Wherever a method is named below, the value is a machine-learned estimate of what it would give, not a calculation or measurement. Some random noise has been added.

This section concerns the NiAl(110)/β-YF3-type YF3(010) boundary decorated with Mn at an areal density of 8.4 nm^-2 (remark: this method failed a lab check: a work of adhesion's change between two substrates), whose impurity-modified work of separation in ML-r2SCAN+rVV10 is about 1.07 J/m2.
[ML-r2SCAN+rVV10] The relaxed work of separation for Mo(110) in contact with Si-ended CoSi(111) (FeSi structure) across an interface containing 2.0e14 Si atoms per square centimetre (remark: this method has passed no lab check, and failed one on pairs that react) is 4.1 J/m².
In the ML-r2SCAN+rVV10 description of the Au(111)/scheelite-type BaWO4(001) interface after the addition of 9.5e14 C atoms per square centimetre (remark: this method failed a lab check: a work of adhesion's change between two substrates), the relaxed work of separation is 0.5 J/m².
The ML-r2SCAN+rVV10 prediction for the interfacial work of separation (both surfaces relaxed, impurity retained by the one that binds it more strongly) of an overlayer of W(110) on Pd2Si(11-21) (Fe2P structure) with B at an areal density of 1.9 nm^-2 at the buried interface (remark: this method has passed no lab check, and failed one on pairs that react) is 3.93 J/m2.
Here the relaxed film-substrate work of separation for the In(101)/Hf-ended aluminium diboride-type HfB2(0001) interface after the addition of N at 9.2 atoms per nm² (remark: not checked against measurements) is given by ML-r2SCAN as 0.9 J/m2.
For Cu(111) on rutile-type TiO2(110) with a sheet density of 3.9e14 Ti atoms per cm² between them (remark: this method failed a lab check: a work of adhesion's change between two substrates), we find the ML-r2SCAN+rVV10 relaxed separation work (lower of the values for leaving the impurity on the film or on the substrate) to be about 1.5 J/m2.
The ML-r2SCAN+rVV10 prediction for the relaxed separation work (lower of the values for leaving the impurity on the film or on the substrate) of the Pt(111)/SnO2(101) (rutile structure) junction incorporating 10.1 atoms/nm² of F (remark: this method failed a lab check: a work of adhesion's change between two substrates) is about 1.6 J/m².
Property: interfacial work of separation; system: Pb(001) bonded to Ta-ended aluminium diboride-type TaB2(0001) with an amount of Zr equivalent to 0.62 ML in between (remark: not checked against measurements); ML-r2SCAN value: 2.3 J/m².
With exchange and correlation described by ML-r2SCAN, the impurity-modified work of separation for the CoAl(110)-on-rhombohedral MoB2-type MoB2(01-12) interface carrying Cr at a dose of 1.4e15 cm^-2 (remark: not checked against measurements) is about 3.56 J/m2.
Within ML-r2SCAN, the impurity-modified work of separation for Ag(001) on rutile-type SnO2(101) with H at a dose of 9.2e14 cm^-2 trapped beneath the film (remark: not checked against measurements) comes to 0.31 J/m2.
According to ML-r2SCAN, the relaxed adhesion energy (work per area to split the interface, minimized over which surface keeps the impurity) for the Ba(110)/CuAl2-type Ta2Si(112) interface with C at an areal density of 4.6 nm^-2 (remark: not checked against measurements) equals about 2.21 J/m2.
For Co(0001) on Ta3N5(011) (pseudobrookite structure) with 0.71 ML of H between them (remark: not checked against measurements), the work of separation (relaxed, with the impurity staying on whichever surface gives the lower energy) expected from ML-r2SCAN is 0.49 J/m2.
For the relaxed work of separation (cost per unit area of detaching the film, with the impurity on the more favourable face) of Au(111) on Mo-ended rhombohedral MoB2-type MoB2(0001) with S at 0.43 monolayer coverage trapped beneath the film (remark: not checked against measurements), ML-r2SCAN yields about 0.4 J/m².
Modelling a film of Al3Sc(111) on Al-ended 211 MAX-type Ta2AlC(0001) with 12.3 C atoms per square nanometre at the interface (remark: this method has passed no lab check, and failed one on pairs that react) with ML-r2SCAN+rVV10, one finds that the work of separation (relaxed, with the impurity staying on whichever surface gives the lower energy) is 2.3 J/m².
When the Ag(001)-on-SrMoO3(110) (cubic perovskite structure) interface carrying 1.1e15 H atoms per square centimetre (remark: this method has passed no lab check, and failed one on pairs that react) is treated with ML-r2SCAN+rVV10, the relaxed work of separation is about 0.9 J/m2.
The work of separation (relaxed, with the impurity staying on whichever surface gives the lower energy) for Ni(001) on Ta-ended ε-TaN-type TaN(0001) with S at an areal density of 2.1 nm^-2 between them (remark: not checked against measurements), according to ML-r2SCAN, is 4.60 J/m².
Within ML-r2SCAN+rVV10, the relaxed work of separation (impurity left on the energetically preferred surface) for the Cr(110)/lithium niobate-type LiTaO3(10-10) interface after the addition of 3.6e14 atoms/cm² of C (remark: this method failed a lab check: a work of adhesion's change between two substrates) comes to 1.4 J/m2.
